Estimates for ideal, clean interfaces

formula & method & remark & W_sep [J/m2] \\
\hline
P63/mmc Mg(10-10) on C2/m CuAl(10-1) & ML-estimated r2SCAN+rVV10 & - & 1.84 \\
Pm-3m CoGa(110) on R32 Ni3Se2(10-11) & ML-estimated r2SCAN+rVV10 & - & 1.98 \\
Pm-3m Pd3Sn(100)/Fm-3m KI(100) & ML-estimated r2SCAN+rVV10 & this method failed a lab check: work of separation & 0.81 \\
Pm-3m ZrRu(110)/Fm-3m Ni(100) & ML-estimated r2SCAN+rVV10 & - & 4.49 \\
Pbam Bi2Al4O9(010)/P4/nmm BiOF(001) & ML-estimated r2SCAN+rVV10 & - & 0.21 \\
Fm-3m Fe3Si(110)/P-43m Cu3TaSe4(110) & ML-estimated r2SCAN+rVV10 & this method failed a lab check: work of separation & 1.23 \\
Cmcm ZrSi2(001)/I4_1md NbP(001) & ML-estimated r2SCAN+rVV10 & - & 3.65 \\
Im-3m Mo(100)/Pm-3m HoTl(111) & ML-estimated r2SCAN+rVV10 & - & 3.23 \\
Im-3m W(110)/Im-3m V(100) & ML-estimated r2SCAN+rVV10 & - & 5.05 \\
C2 BaTi2O5(10-1) on P4mm PbTiO3(100) & ML-estimated r2SCAN+rVV10 & - & 1.66 \\
GeO2(100) (rutile type) covered by W(110) & ML-estimated r2SCAN+rVV10 & this method failed a lab check: a work of adhesion's change between two substrates & 2.82 \\
P6/mmm LaGa2(10-11) on Im-3m Fe(110) & ML-estimated r2SCAN+rVV10 & - & 2.81 \\
P4/mmm TiAl(110)/P4_2/mnm ZnSb2O6(100) & ML-estimated r2SCAN+rVV10 & this method failed a lab check: work of separation & 3.79 \\
Pmmn RuB2(110)/Im-3m Mo(110) & ML-estimated r2SCAN+rVV10 & - & 5.16 \\
Mg(0001) on RuO2(110) (rutile structure) & ML-estimated r2SCAN+rVV10 & this method has passed no lab check, and failed one on pairs that react & 3.27 \\
P6/mmm SrAg5(11-21)/Cmcm YSi(001) & ML-estimated r2SCAN+rVV10 & - & 1.75 \\
Pm-3m TaIr3(100)/Fm-3m Li2O(111) & ML-estimated r2SCAN+rVV10 & this method failed a lab check: work of separation & 1.46 \\
I-42m V3S(110)/Pnma Ir2Si(010) & ML-estimated r2SCAN+rVV10 & - & 3.75 \\
Pnnm Pd2B(101) on Fm-3m Ag(111) & ML-estimated r2SCAN+rVV10 & - & 2.39 \\
CuZn(110) on Y2SiO5(001) (X2 oxyorthosilicate structure) & ML-estimated r2SCAN+rVV10 & this method failed a lab check: a work of adhesion's change between two substrates & 0.87 \\
Ta-terminated 211 MAX-type Ta2AlC(0001) covered by TiAl(101) & ML-estimated r2SCAN+rVV10 & this method has passed no lab check, and failed one on pairs that react & 4.42 \\
P4/nmm TaMoN(001)/R-3 CaSnF6(11-20) & ML-estimated r2SCAN+rVV10 & this method failed a lab check: work of separation & 1.24 \\
P6_3/mmc NbSe2(0001)/F-43m GaSb(110) & ML-estimated r2SCAN+rVV10 & this method failed a lab check: work of separation & 0.41 \\
Pm-3m MgAu(111) on P63mc PbI2(0001) & ML-estimated r2SCAN+rVV10 & this method failed a lab check: work of separation & 0.35 \\